Machine-learning estimates, not calculations

orthorhombic IrGe(001)/β′-TaRu(111) interface; estimated r2SCAN+rVV10; work of separation 4.1 J m-2
orthorhombic ScSi(010)/half-Heusler LiZnP(110) interface; estimated r2SCAN+rVV10 (remark: this method failed a lab check: work of separation); work of separation 1.6 J m-2
Pnma Co2Si(100) on I4/mmm ZrH2(101); estimated r2SCAN+rVV10; work of separation 3.3 J m-2
1T'-MoTe2(001)/trigonal CaMg2Sb2(0001) interface; estimated r2SCAN+rVV10 (remark: this method failed a lab check: work of separation); work of separation 0.4 J m-2
hexagonal TaS2(0001)/MAX-phase V2GaC(0001) interface; estimated r2SCAN+rVV10; work of separation 3.2 J m-2
zinc-blende BeTe(111)B/rhombohedral RbTmS2(0001) interface; estimated r2SCAN+rVV10; work of separation 0.5 J m-2
I4/mcm Fe2B(001) on Pm-3m RuAl(111); estimated r2SCAN+rVV10; work of separation 4.6 J m-2
cubic CdF2(110)/rhombohedral Y6WO12(01-12) interface; estimated r2SCAN+rVV10; work of separation 1.7 J m-2
R-3m RbNdSe2(0001) on P63/mmc WS2(0001); estimated r2SCAN+rVV10; work of separation 0.3 J m-2
Pbcn V2C(110) on I4/mmm ZrH2(101); estimated r2SCAN+rVV10; work of separation 2.9 J m-2
Pm-3m NbIr3(111) on P-31m Ta2N(0001); estimated r2SCAN+rVV10; work of separation 6.1 J m-2
cubic BeS(111)B/rhombohedral Ge4As2Te7(0001) interface; estimated r2SCAN+rVV10; work of separation 0.4 J m-2